# A fitted model's guesses for materials that may not exist (not simulated directly)

| Compound | Space group | Theory | Remark | Result |
|---|---|---|---|---|
| TaAlSi | Cmcm | ML-r2SCAN | - | E_form -0.4 eV/atom |
| Hf2Ga3 on GaN(10-10) | - | ML-r2SCAN with HSE06 band edges | this method failed a lab check | electron Schottky barrier 0.7 eV |